Properties predicted by machine learning for real and hypothetical materials

Calculations on AlCu2Ge (space group Cmcm) with ML-r2SCAN meta-GGA yield an electrical resistivity at 300 K of 10.6 μΩ-cm.
With ML-r2SCAN meta-GGA, we obtain for MgPPd5 (space group P4/mmm) an electrical resistivity at 300 K of 10.0 μΩ-cm.
With ML-r2SCAN meta-GGA, we obtain for manganese aluminum germanide (MnAlGe) (space group Amm2) an electrical resistivity at 300 K of 58 μΩ-cm.
Calculations on Al5Dy2Pd2SnTl2 (space group C2) with ML-r2SCAN meta-GGA yield an electrical resistivity at 300 K of 27.3 μΩ-cm.
Calculations on As3CZr4 (space group Pm-3m) with ML-r2SCAN meta-GGA yield an electrical resistivity at 300 K of 34.2 μΩ-cm.
Calculations on Ti3VPtW2C5 (space group P31m) with ML-PBEsol+SOC yield an electrical resistivity at 300 K of 59 μΩ-cm.
Calculations on Al12LaNi3Sr2 (space group Pmma) with ML-r2SCAN meta-GGA yield an electrical resistivity at 300 K of 26.6 μΩ-cm.
With ML-r2SCAN meta-GGA, we obtain for La2SmSr2 (space group C2/m) an electrical resistivity at 300 K of 122 μΩ-cm.
Calculations on SnSr (space group Cmcm) with ML-r2SCAN meta-GGA yield an electrical resistivity at 300 K of 47 μΩ-cm.
With ML-r2SCAN meta-GGA, we obtain for Mn5Si3 (space group Pbam) an electrical resistivity at 300 K of 92 μΩ-cm.
Calculations on Ga2Sn (space group P6/mmm) with ML-r2SCAN meta-GGA yield an electrical resistivity at 300 K of 10.4 μΩ-cm.
With ML-r2SCAN meta-GGA, we obtain for LaS2Y (space group R-3m) an electrical resistivity at 300 K of 22.6 μΩ-cm.
Calculations on LiTe (space group Fm-3m) with ML-r2SCAN meta-GGA yield an electrical resistivity at 300 K of 30.9 μΩ-cm.
Calculations on IrSb2V (space group P4/nmm) with ML-r2SCAN meta-GGA yield an electrical resistivity at 300 K of 50 μΩ-cm.
Calculations on Ca7MgZn35Sn5Pd16 (space group Immm) with ML-r2SCAN meta-GGA yield an electrical resistivity at 300 K of 33.5 μΩ-cm.
With ML-PBEsol+SOC, we obtain for L12 Pt3V an electrical resistivity at 300 K of 20.3 μΩ-cm.
With ML-GGA-PBEsol, we obtain for GdRhIn3 (space group I4mm) an electrical resistivity at 300 K of 30.6 μΩ-cm.
Calculations on zirconium nitride (ZrN) (space group R-3m) with ML-r2SCAN meta-GGA yield an electrical resistivity at 300 K of 26.2 μΩ-cm.
With ML-r2SCAN meta-GGA, we obtain for CoNdSb2 (space group P4/nmm) an electrical resistivity at 300 K of 38.0 μΩ-cm.
With ML-r2SCAN meta-GGA, we obtain for B12Be3LiTa8 (space group Imm2) an electrical resistivity at 300 K of 15.8 μΩ-cm.
Calculations on CuFeZr (space group P63mc) with ML-PBEsol+SOC yield an electrical resistivity at 300 K of 82 μΩ-cm.
With ML-r2SCAN meta-GGA, we obtain for TiVSb (space group P4/nmm) an electrical resistivity at 300 K of 49 μΩ-cm.
With ML-GGA-PBEsol, we obtain for Ni2AlIn (space group Fm-3m) an electrical resistivity at 300 K of 7.6 μΩ-cm.
With ML-GGA-PBEsol, we obtain for As4C2CoTi3 (space group R-3m) an electrical resistivity at 300 K of 28.4 μΩ-cm.